Estimates from a network trained on simulations for real and hypothetical materials

With ML-HSE06 with spin–orbit coupling, we obtain for the In₀.₁₈₇₅Ga₀.₈₁₂₅As₀.₆₂₅P₀.₃₇₅/In₀.₄₃₇₅Al₀.₄₃₇₅Ga₀.₁₂₅As₀.₃₁₂₅P₀.₆₈₇₅ interface, (001) orientation, at the in-plane lattice constant of Al₀.₂₅Ga₀.₇₅P (remark: this method failed a lab check) a conduction band lineup (In₀.₄₃₇₅Al₀.₄₃₇₅Ga₀.₁₂₅As₀.₃₁₂₅P₀.₆₈₇₅ measured from In₀.₁₈₇₅Ga₀.₈₁₂₅As₀.₆₂₅P₀.₃₇₅) of -0.2 eV.
With ML-HSE06 with spin–orbit coupling, we obtain for the cadmium selenide/Zn₀.₅Mg₀.₅Te interface, (110) orientation, at the in-plane lattice constant of GaSb (remark: this method failed a lab check) a conduction band lineup (Zn₀.₅Mg₀.₅Te measured from CdSe) of 1.6 eV.
Calculations on In0.9375Ga0.0625P/In0.5Ga0.5As on InP(001) with ML-HSE06 with spin–orbit coupling (remark: this method failed a lab check) yield a conduction band lineup (In₀.₅Ga₀.₅As measured from In₀.₉₃₇₅Ga₀.₀₆₂₅P) of -0.3 eV.
Calculations on the Si₀.₈₇₅Sn₀.₁₂₅/Si₀.₂₅Ge₀.₇₅ interface, (001) orientation, at the in-plane lattice constant of Si₀.₆₂₅Ge₀.₃₇₅ with ML-HSE06 with spin–orbit coupling (remark: this method failed a lab check) yield a conduction band lineup (Si₀.₂₅Ge₀.₇₅ measured from Si₀.₈₇₅Sn₀.₁₂₅) of 0.3 eV.
With ML-HSE06 with spin–orbit coupling, we obtain for the InAs₀.₆₈₇₅P₀.₃₁₂₅/indium antimonide interface, (001) orientation, at the in-plane lattice constant of In₀.₀₆₂₅Ga₀.₉₃₇₅Sb (remark: this method failed a lab check) a conduction band lineup (InSb measured from InAs₀.₆₈₇₅P₀.₃₁₂₅) of 0.6 eV.
With ML-HSE06 with spin–orbit coupling, we obtain for Hg0.3125Zn0.6875S0.1875Se0.8125/GaAs0.0625P0.75Sb0.1875 on AlP(110) (remark: this method failed a lab check) a conduction band lineup (GaAs₀.₀₆₂₅P₀.₇₅Sb₀.₁₈₇₅ measured from Hg₀.₃₁₂₅Zn₀.₆₈₇₅S₀.₁₈₇₅Se₀.₈₁₂₅) of 0.5 eV.
Calculations on Ge/Si0.65625Ge0.34375 on Si0.3125Ge0.6875(001) with ML-HSE06 with spin–orbit coupling (remark: this method failed a lab check) yield a conduction band lineup (Si₀.₆₅₆₂₅Ge₀.₃₄₃₇₅ measured from Ge) of -0.4 eV.
Calculations on the In₀.₉₃₇₅Ga₀.₀₆₂₅As₀.₈₁₂₅Sb₀.₁₈₇₅/In₀.₄₃₇₅Al₀.₄₃₇₅Ga₀.₁₂₅Sb interface, (001) orientation, at the in-plane lattice constant of InAs with ML-HSE06 with spin–orbit coupling (remark: this method failed a lab check) yield a conduction band lineup (In₀.₄₃₇₅Al₀.₄₃₇₅Ga₀.₁₂₅Sb measured from In₀.₉₃₇₅Ga₀.₀₆₂₅As₀.₈₁₂₅Sb₀.₁₈₇₅) of 1.2 eV.
With ML-HSE06 with spin–orbit coupling, we obtain for In0.4375Al0.5625As/In0.3125Ga0.6875As0.125P0.875 on GaAs(001) (remark: this method failed a lab check) a conduction band lineup (In₀.₃₁₂₅Ga₀.₆₈₇₅As₀.₁₂₅P₀.₈₇₅ measured from In₀.₄₃₇₅Al₀.₅₆₂₅As) of 0.0 eV.
With ML-HSE06 with spin–orbit coupling, we obtain for Al0.125Ga0.875Sb/In0.3125Al0.4375Ga0.25Sb on In0.625Ga0.375Sb(001) (remark: this method failed a lab check) a conduction band lineup (In₀.₃₁₂₅Al₀.₄₃₇₅Ga₀.₂₅Sb measured from Al₀.₁₂₅Ga₀.₈₇₅Sb) of 0.3 eV.
With ML-HSE06 with spin–orbit coupling, we obtain for the InAs₀.₇₅P₀.₂₅/In₀.₇₅Al₀.₂₅P interface, (110) orientation, at the in-plane lattice constant of InAs (remark: this method failed a lab check) a conduction band lineup (In₀.₇₅Al₀.₂₅P measured from InAs₀.₇₅P₀.₂₅) of 0.4 eV.
Calculations on the In₀.₂₅Al₀.₇₅Sb/indium arsenide interface, (001) orientation, at the in-plane lattice constant of InP with ML-HSE06 with spin–orbit coupling (remark: this method failed a lab check) yield a conduction band lineup (InAs measured from In₀.₂₅Al₀.₇₅Sb) of -1.0 eV.